A machine-learned model estimated all of the following values to approximate the stated functional; they are not calculations or measurements. Some random noise has been added.

For substitutional Cu in the first coordination shell of Si at a site normally held by Ge in germanium, the pair binding strength (energy by which the neutral pair lies below its separate neutral constituents) expected from surrogate HSE06 is 0.0 eV.
Evaluating the defect-pair binding energy for an extra Cl atom between lattice sites directly beside a single Hf interstitial in Si (Fd-3m) (remark: all defects neutral) with surrogate HSE06 gives about 0.9 eV.
According to surrogate HSE06, the complex binding energy (sum of the two neutral formation energies minus that of the neutral pair) for an interstitial Au atom next to one Mo atom in place of a host Ge atom in Ge equals 1.1 eV.
System: a complex of Sn on the Si sublattice and an interstitial Sc atom at nearest-neighbour separation in Si (Fd-3m); functional: surrogate HSE06; pair dissociation energy (energy needed to split the neutral pair into isolated neutral defects): 0.3 eV.
Surrogate HSE06 puts the total binding energy for a vacancy decorated with one Mg and one P on adjacent substitutional sites in Ge (Fd-3m) (remark: all defects neutral) at about 3.55 eV.
What does surrogate HSE06 give for the trapping energy (energy released when the neutral cluster binds one more neutral interstitial) of the Ti_i defect trapped by the Al4V cluster in Ge (Fd-3m)? 2.2 eV.
What does surrogate HSE06 give for the total binding energy (neutral cluster relative to all its separate neutral parts, positive if bound) of the vacancy-dopant cluster AlBe3V in Ge? 2.0 eV.
